Estimated by a model fitted to DFT

compound; functional; remark; result
tetragonal CuInSe2(110)/tetragonal AlInP2(112) [zincblende (110)] interface; surrogate r2SCAN+rVV10; -; separation work 1.5 J/m²
Cmcm ZrSi(010) on I41/a SrZnF4(001); surrogate r2SCAN+rVV10; this method failed a lab check: work of separation; separation work 1.1 J/m²
CuZn(110) on Ta-ended Ta2AlC(0001) (211 MAX structure); surrogate r2SCAN+rVV10; this method has passed no lab check, and failed one on pairs that react; ideal work of separation (W_sep) 4 J/m²
cubic NaCl(100)/tetragonal KN3(112) interface; surrogate r2SCAN+rVV10; -; separation work 0.2 J/m²